Formula & Symmetry & System & Method & Remark & Result \\
\hline
GdO$_{3}$Ta & Amm2 & Ta_O + O_Ta antisite pair, charge: 0 & ML-r2SCAN & - & total energy change on exchanging the positions of two nearby atoms 9.87 eV \\
Nd2Tb4O9 & C2/m & (131) surface & ML-r2SCAN & 4f levels left out & ionization energy 5.42 eV \\
AuCu3P2 & C2/m & - & ML-r2SCAN & - & plasma frequency 2.99 eV \\
V3Sb on O-terminated diamond(001) & - & - & ML-r2SCAN with HSE06 band edges & this method failed a lab check & barrier height Φ$_{Bn}$ 2.82 eV \\
Ti5Ga2Ge5Bi8O34F2 & Fmm2 & - & ML-r2SCANh & - & predicted bandgap 3.77 eV \\
Ti & P6$_{3}$/mmc & Ru as a dilute alloying solute & ML-r2SCAN & - & enthalpy of dissolution of the solute from its elemental form -0.23 eV \\
Bi$_{12}$HfO$_{20}$ & P$\bar{1}$ & - & ML-r2SCAN, quasi-harmonic to first order & - & mean linear thermal expansion coefficient at 300 K from r2SCAN 12.0 ppm/K \\
Pbcn Mo2C(010) on P41212 SiO2(001) & - & - & ML-r2SCAN+rVV10 with HSE06 band edges & this method failed a lab check & barrier height Φ$_{Bn}$ 3.08 eV \\
BaSiTi(201) slab & Pnma & - & ML-r2SCAN & - & surface energy 0.66 J/m² \\
GaO$_{6}$Sr$_{2}$Zr & Fm$\bar{3}$m & - & ML-r2SCAN & - & shear modulus G 77 GPa \\
HfPaO4F & P2221 & - & ML-r2SCAN & - & compression modulus 176 GPa \\
Sr12Sc14O33 & P1 & - & ML-HSE06 & - & formation energy from the elements -3.36 eV atom⁻¹ \\